Neither calculated nor measured, every value below is a machine-learned model's estimate of what the named method would find. Some random noise has been added.

In this work, the segregation energy (dopant energy at the best interface site minus that inside the semiconductor) for Se on the Ge sublattice sitting between the ScCu2Ga film and the Ge(001) surface (remark: an idealized interface) at the ML-estimated r2SCAN level is -2.89 eV.
Modelling the first-neighbour pair formed by Br at a site normally held by Si and substitutional Sn on the Si site in Si (Fd-3m) with ML-estimated HSE06, one finds that the pair binding strength (energy by which the neutral pair lies below its separate neutral constituents) is 0.7 eV.
In the case of Al(111) in contact with LiF(001) (rock salt structure) across an interface containing Mg at a coverage of 3/4 ML (remark: not checked against measurements), the relaxed separation work from ML-estimated r2SCAN is 0.3 J/m².
This section concerns the nearest-neighbour pair of substitutional Re on the Si site and In on the Ge sublattice in SiGe, ordered as zinc blende (the real alloy is random), whose binding energy (neutral pair relative to its separate neutral parts, positive if bound) in ML-estimated HSE06 is 0.25 eV.
